Estimated by a model fitted to DFT

Compound	Method	Remark	Work of separation [J/m²]
chromium(110) on calcium molybdate (112)	ML-estimated r2SCAN+rVV10	this method failed a lab check: a work of adhesion's change between two substrates	1.43
hexagonal Hf3Al3C5(0001)/orthorhombic lanthanum indate (100) interface	ML-estimated r2SCAN+rVV10	this method failed a lab check: work of separation	3.17
Im-3m Na(110) on Fm-3m ScB12(110)	ML-estimated r2SCAN+rVV10	-	1.68
Im-3m Li(100) on C2/m CoGe(110)	ML-estimated r2SCAN+rVV10	-	2.25